Output of a DFT surrogate for possibly hypothetical materials (not calculations).

Crystal	Symmetry	Theory	Remark	Predicted absorption edge offset above E_g [eV]
CdHO3P	R-3	ML-r2SCAN shifted to the HSE06 gap	-	0.714
CsBiGeSe3	C2/m	ML-r2SCAN+rVV10 shifted to the HSE06 gap	-	0.298
CoHfO6V	P42nm	ML-r2SCAN+U shifted to the HSE06 gap	-	0.201
Sc2ThSe5	Pnma	ML-r2SCAN+rVV10 shifted to the HSE06 gap	-	0.434
CrCuF6Rb	C2	ML-r2SCAN+U shifted to the HSE06 gap	-	0.035
AgB4LiS8	Cmmm	ML-r2SCAN shifted to the HSE06 gap	-	0.161
KNaHfCl6	P-31c	ML-r2SCAN+rVV10 shifted to the HSE06 gap	-	0.013
F6KTiTl	P312	ML-r2SCAN shifted to the HSE06 gap	-	0.091
C5H4N2Se4Cd	P21/c	ML-r2SCAN+rVV10 shifted to the HSE06 gap	-	0.102
SbSr	P212121	ML-r2SCAN+rVV10 shifted to the HSE06 gap	-	0.275
C13H18N2O6	P-1	ML-r2SCAN+rVV10 shifted to the HSE06 gap	-	0.057
CsMgYCl6	P312	ML-r2SCAN+rVV10 shifted to the HSE06 gap	-	0.067
CCeNaO7P	P21	ML-r2SCAN shifted to the HSE06 gap	-	0.050
F32OPb8Y6	R-3	ML-r2SCAN shifted to the HSE06 gap	-	0.032
Cl6LiRbSn	P312	ML-r2SCAN+rVV10 shifted to the HSE06 gap	-	0.078
Al2BiMo2O12Sm	P21	ML-r2SCAN+U shifted to the HSE06 gap	4f levels left out	0.237
As2S8Sr3	R-3c	ML-r2SCAN+rVV10 shifted to the HSE06 gap	-	0.434
C18H16Sb2Se3	C2/c	ML-r2SCAN+rVV10 shifted to the HSE06 gap	-	0.105
Ag2F2OPb2Se	P4mm	ML-r2SCAN shifted to the HSE06 gap	-	0.322
Ag2FeInS4	I-42m	ML-r2SCAN shifted to the HSE06 gap	-	0.111
As3Ba6Bi3HfO11	Cmcm	ML-r2SCAN shifted to the HSE06 gap	-	0.264
Al10Nb3O42RhTi3Y8	P31m	ML-r2SCAN shifted to the HSE06 gap + spin-orbit coupling	-	0.107
Ba2Br7F7GeZn3	P21/c	ML-r2SCAN shifted to the HSE06 gap	-	0.231
CsPbYI6	P312	ML-r2SCAN+rVV10 shifted to the HSE06 gap	-	0.055
GeBiO2At	I4mm	ML-r2SCAN shifted to the HSE06 gap	-	0.516
Cl4Cs2F2Ru	C2/m	ML-r2SCAN+rVV10 shifted to the HSE06 gap	-	0.717
Cl5FK2Sn	I4mm	ML-r2SCAN+rVV10 shifted to the HSE06 gap	-	0.565
Nb17O36Ti6W	P1	ML-r2SCAN+U shifted to the HSE06 gap	-	0.102
Cs5F15Fe2V2	Pbca	ML-r2SCAN+U shifted to the HSE06 gap	-	0.245
Cd2CuO6PdSn	C2/c	ML-r2SCAN+U shifted to the HSE06 gap	-	0.222
AsInO6W	P42nm	ML-r2SCAN+U shifted to the HSE06 gap	-	0.168
Al3AsGe11P3	R-3m	ML-r2SCAN+rVV10 shifted to the HSE06 gap	-	0.541